However they are worded, all statements below give machine-learned estimates of the named method's results, not calculations or measurements. Some random noise has been added.

Note that the surrogate r2SCAN dopant segregation energy for Be on a host lattice site at the SiGe(110) face beneath a layer of Sc3Si5 (AlB2 type with ordered vacancies) (remark: an idealized interface) is -1.62 eV.
The surrogate HSE06 value of the binding energy (positive if they attract) (between neutral defects) for the manganese–lanthanum complex (Mn_Ge–La_Si) in zinc-blende Si0.5Ge0.5 (long-range-ordered alloy) is about 1.5 eV.
In the case of LiNbO3(11-20) covered first with C at 0.16 monolayer coverage and then with Rh(111) (remark: this method failed a lab check: a work of adhesion's change between two substrates), the work of separation after relaxation from surrogate r2SCAN+rVV10 is about 1.09 J/m2.
The interfacial dopant segregation energy obtained with surrogate r2SCAN for an extra Zn atom between lattice sites placed at the PtGe (MnP type)-on-Si(100) interface (remark: an idealized interface) is -2.21 eV.
The surrogate HSE06 result for the association energy (isolated defects minus complex) for neutral defects of Si-site Hf next to Si-site Sc in zinc-blende SiGe (ordered alloy structure) is about 0.0 eV.
The surrogate HSE06 result for the binding energy E<sub>b</sub> for neutral defects (positive if bound) of Mo on Ti's site next to interstitial Na in rutile TiO2 (P42/mnm) is 2.1 eV.
We consider the Ag(001)/polar orthorhombic hafnia-type HfO2(210) interface after the addition of 1/3 ML of S (remark: this method failed a lab check: a work of adhesion's change between two substrates), for which the surrogate r2SCAN+rVV10 interfacial work of separation (both surfaces relaxed, impurity retained by the one that binds it more strongly) is 0.78 J/m2.
Our surrogate HSE06 estimate of the association energy (isolated defects minus complex) for neutral pair from neutral constituents for a pair made of a F dopant on a Ge site and a Zr dopant on a Si site in zinc blende Si0.5Ge0.5 (an ordered alloy) is 2.9 eV.
Here the energy of segregation (dopant at the optimal interface site minus dopant in the semiconductor) for an interstitial Na atom at the buried interface of Pd2B-covered Si(100) (remark: an idealized interface) is given by surrogate r2SCAN as -1.78 eV.
The minimum segregation energy (interface minus semiconductor interior, at the most favourable site) that surrogate r2SCAN assigns to the Hf_i defect sitting between the ScNi2Ga film and the Si(110) surface (remark: an idealized interface) is about -3.0 eV.
Estimated relaxed work of separation (cost per unit area of detaching the film, with the impurity on the more favourable face) for Cu(001) on MgB2(10-11) with a sheet density of 2.5e14 N atoms per cm² where the two meet (remark: not checked against measurements) (surrogate r2SCAN): 2.1 J/m2.
The surrogate HSE06 result for the binding energy (positive if they attract) (between neutral defects) of a Hf atom occupying a Si lattice site complexed with a Sb atom occupying a C lattice site (Hf_Si–Sb_C) in 4H-silicon carbide is 0.14 eV.
The work of separation (relaxed, with the impurity staying on whichever surface gives the lower energy) for a film of Pb(111) on MgO(110) with C at 0.71 monolayer coverage at the interface (remark: this method failed a lab check: a work of adhesion's change between two substrates), according to surrogate r2SCAN+rVV10, is 0.5 J/m2.
